Estimates for ideal, clean interfaces

a KZnF₃ (100)/Ca₂Si (001) junction was studied in ML-predicted r2SCAN+rVV10, where its work of separation equals 1.76 J/m².
Within ML-predicted r2SCAN+rVV10, a Sn (110)/Na₂PtO₂ (010) junction (remark: this method failed a lab check: work of separation) is found to have a work of separation of 0.89 J/m².
an Ir₄Si₅ (001)/AgI (111)B junction was studied in ML-predicted r2SCAN+rVV10 (remark: this method failed a lab check: work of separation), where its work of separation equals 1.08 J/m².
F-43m ZnSe(100) on F-43m SiC(110) was studied in ML-predicted r2SCAN+rVV10, where its work of separation equals 0.94 J/m².
Within ML-predicted r2SCAN+rVV10, a NiAl (110)/Zr₂InN (0001) junction is found to have a work of separation of 4.09 J/m².
Within ML-predicted r2SCAN+rVV10, a cubic ZnS (110)/NaMgF₃ (001) junction is found to have a work of separation of 0.74 J/m².
Within ML-predicted r2SCAN+rVV10, a CuAl₂ (211)/Pd₂B (010) junction is found to have a work of separation of 2.98 J/m².
a TaSb₂ (101̄)/LaZn (100) junction was studied in ML-predicted r2SCAN+rVV10, where its work of separation equals 2.36 J/m².
Pm-3m LaCd(111) on P42/mnm GeO2(100) was studied in ML-predicted r2SCAN+rVV10 (remark: this method failed a lab check: work of separation), where its work of separation equals 2.24 J/m².
a cubic C (110)/YF₃ (101) junction was studied in ML-predicted r2SCAN+rVV10, where its work of separation equals 0.36 J/m².
a SrMg (111)/Ca₂SnO₄ (010) junction was studied in ML-predicted r2SCAN+rVV10 (remark: this method failed a lab check: work of separation), where its work of separation equals 2.57 J/m².
Within ML-predicted r2SCAN+rVV10, a Ta₅N₆ (0001)/GeF₂ (101) junction (remark: this method failed a lab check: work of separation) is found to have a work of separation of 2.44 J/m².
Within ML-predicted r2SCAN+rVV10, an Ag (110)/AcOCl (001) junction (remark: this method failed a lab check: work of separation) is found to have a work of separation of 0.5 J/m².
Within ML-predicted r2SCAN+rVV10, I4/mmm In(110) on I-42d AgAlTe2(101) (remark: this method failed a lab check: work of separation) is found to have a work of separation of 0.64 J/m².
Within ML-predicted r2SCAN+rVV10, Im-3m Na(100) on I41/amd Sn(110) is found to have a work of separation of 1.09 J/m².
a Hf₂Si (211)/LaH₂ (111) junction was studied in ML-predicted r2SCAN+rVV10, where its work of separation equals 2.03 J/m².
Within ML-predicted r2SCAN+rVV10, the CdF₂ (111)–Y (0001) interface (remark: this method failed a lab check: a work of adhesion's change between two substrates) is found to have a work of separation of 3.2 J/m².
Within ML-predicted r2SCAN+rVV10, a LaRu₂ (111)/TlBiTe₂ (011̄2) junction (remark: this method failed a lab check: work of separation) is found to have a work of separation of 2.04 J/m².
Within ML-predicted r2SCAN+rVV10, a LaRh₂ (110)/LaNi₂ (100) junction is found to have a work of separation of 2.97 J/m².
the SrMoO₄ (001)–In (101) interface was studied in ML-predicted r2SCAN+rVV10 (remark: this method failed a lab check: a work of adhesion's change between two substrates), where its work of separation equals 0.41 J/m².
Within ML-predicted r2SCAN+rVV10, a Sr₃Sn₂O₇ (100)/NaCl (110) junction is found to have a work of separation of 0.52 J/m².
Within ML-predicted r2SCAN+rVV10, a Zr₂Ni (110)/TiC (100) junction is found to have a work of separation of 3.18 J/m².
a Ni₃Si (100)/MoSe₂ (0001) junction was studied in ML-predicted r2SCAN+rVV10 (remark: this method failed a lab check: work of separation), where its work of separation equals 1.68 J/m².
the V-ended V₂AlC (0001)–Fe (110) interface was studied in ML-predicted r2SCAN+rVV10 (remark: this method has passed no lab check, and failed one on pairs that react), where its work of separation equals 5.37 J/m².
Cmcm Hf3AlN(001) on Pmmn Ag3Sn(001) was studied in ML-predicted r2SCAN+rVV10, where its work of separation equals 2.33 J/m².
Within ML-predicted r2SCAN+rVV10, a Ta (100)/Nb₃Te (100) junction is found to have a work of separation of 4.27 J/m².
P42/mnm MnF2(100) on I-42d CuInSe2(110) was studied in ML-predicted r2SCAN+rVV10, where its work of separation equals 0.39 J/m².
Within ML-predicted r2SCAN+rVV10, a SrPd₅ (0001)/PrCd (111) junction is found to have a work of separation of 4.05 J/m².
Within ML-predicted r2SCAN+rVV10, a Cr₃C₂ (001)/TiSi₂ (010) (Cmcm) junction is found to have a work of separation of 4.47 J/m².
Within ML-predicted r2SCAN+rVV10, the diamond-structured C (110)–Cr (110) interface (remark: this method failed its lab check) is found to have a work of separation of 5.85 J/m².
a WSi₂ (110)/Hf₂S (0001) junction was studied in ML-predicted r2SCAN+rVV10, where its work of separation equals 4.34 J/m².
Pm-3m NdCd(100) on P63/mmc Mg(0001) was studied in ML-predicted r2SCAN+rVV10, where its work of separation equals 1.53 J/m².